Machine-learning estimates, not calculations

When the cubic Na (100)/hexagonal BaAg₅ (0001) interface is calculated with ML-estimated r2SCAN+rVV10, the work of separation is 1.14 J/m². We ran ML-estimated r2SCAN+rVV10 on Pm-3m YPd3(100) on Fm-3m NaCl(100) (remark: this method failed a lab check: work of separation) and found that its work of separation is 1 J/m². We ran ML-estimated r2SCAN+rVV10 on the cubic CoGa (110)/hexagonal Ru (0001) interface and found that its work of separation is 4.56 J/m². When P63/mcm Nb5N6(10-12) on P42/nmc HfO2(100) is calculated with ML-estimated r2SCAN+rVV10 (remark: this method failed a lab check: work of separation), the work of separation is 2.54 J/m². We ran ML-estimated r2SCAN+rVV10 on the cubic TmTl (110)/hexagonal GaN (101̄0) interface (remark: this method failed a lab check: work of separation) and found that its work of separation is 2.45 J/m². When P63/mmc La(0001) on P42/nmc Nb4O5(201) is calculated with ML-estimated r2SCAN+rVV10, the work of separation is 2.02 J/m². We ran ML-estimated r2SCAN+rVV10 on Fm-3m Tl2PtCl6(111) on Fm-3m Na2S(111) and found that its work of separation is 0.39 J/m². When the Ca (111)–FeB-structured ZrSi (210) interface is calculated with ML-estimated r2SCAN+rVV10 (remark: this method has passed no lab check, and failed one on pairs that react), the work of separation is 1.8 J/m². We ran ML-estimated r2SCAN+rVV10 on TiAl(101) on CaCO3(10−14) (calcite structure) (remark: this method failed a lab check: a work of adhesion's change between two substrates) and found that its work of separation is 0.96 J/m². We ran ML-estimated r2SCAN+rVV10 on the orthorhombic TiSi (210)/orthorhombic CsCuO (100) interface (remark: this method failed a lab check: work of separation) and found that its work of separation is 1.48 J/m². We ran ML-estimated r2SCAN+rVV10 on the AgMg (110)–rock salt-structured NaCl (001) interface (remark: this method failed a lab check: a work of adhesion's change between two substrates) and found that its work of separation is 0.32 J/m². We ran ML-estimated r2SCAN+rVV10 on Pm-3m TbMg(100) on Fm-3m PaAs(100) and found that its work of separation is 2.3 J/m². We ran ML-estimated r2SCAN+rVV10 on Fm-3m LaSb(100) on P-4m2 InGaAs2(100) [zincblende (110)] (remark: this method failed a lab check: work of separation) and found that its work of separation is 0.71 J/m². When the cubic BeSe (110)/cubic Bi₁₂SiO₂₀ (110) interface is calculated with ML-estimated r2SCAN+rVV10, the work of separation is 1.2 J/m². We ran ML-estimated r2SCAN+rVV10 on I41/amd GdVO4(100) on Pmn21 Cu2MgSiS4(010) and found that its work of separation is 0.73 J/m². We ran ML-estimated r2SCAN+rVV10 on the orthorhombic Ba₂ZnBi₂ (010)/tetragonal PtS (101) interface and found that its work of separation is 1.21 J/m². When the monoclinic Ni₃Sn₄ (201̄)/orthorhombic Ru₂Si (001) interface is calculated with ML-estimated r2SCAN+rVV10, the work of separation is 3.11 J/m². We ran ML-estimated r2SCAN+rVV10 on the hexagonal WN (101̄0)/tetragonal VNi₃ (001) interface and found that its work of separation is 3.26 J/m². We ran ML-estimated r2SCAN+rVV10 on P42/mnm CoF2(100) on Pnma YScO3(100) and found that its work of separation is 1.69 J/m². We ran ML-estimated r2SCAN+rVV10 on the cubic LaSn₃ (110)/tetragonal Ta₂Ni (101) interface and found that its work of separation is 3.16 J/m². When the cubic FeNi₃ (100)/tetragonal Ag₂ZnSnS₄ (001) interface is calculated with ML-estimated r2SCAN+rVV10 (remark: this method failed a lab check: work of separation), the work of separation is 2.79 J/m². When P63/mmc NiSb(10-10) on Pbcm TlF(001) is calculated with ML-estimated r2SCAN+rVV10 (remark: this method failed a lab check: work of separation), the work of separation is 0.32 J/m². We ran ML-estimated r2SCAN+rVV10 on the cubic Cu₃Au (100)/hexagonal Hf₅Ge₃ (101̄0) interface and found that its work of separation is 3.74 J/m². We ran ML-estimated r2SCAN+rVV10 on the trigonal Ti₃O (0001)/cubic CsHgF₃ (110) interface (remark: this method failed a lab check: work of separation) and found that its work of separation is 4.53 J/m².